Surrogate-model predictions

- hexagonal GaN, 1NN complex of one Cd atom in place of a host Ga atom with one Na atom in place of a host Ga atom: ML-estimated HSE06 (remark: shallow levels aren't counted) ε(-2/-3) referenced to the valence band edge 1.93 eV
- monoclinic HfO2, nearest-neighbour pair of substitutional In on the Hf site and the O interstitial: ML-estimated HSE06 binding energy associated with In_Hf(-1) + O_i(+1) → In_Hf–O_i(0) 0.57 eV
- 4H-SiC, Si on C's site next to interstitial Ni: surrogate HSE06 pair binding energy (Si_C(0) + Ni_i(+1) → Si_C–Ni_i(+1)) 0.75 eV
- silicon, single Ag atom replacing Si paired with substitutional Au on the Si site at nearest-neighbour distance: ML-predicted HSE06 energy lowering upon pairing, Ag_Si(0) + Au_Si(0) → Ag_Si–Au_Si(0) 1.72 eV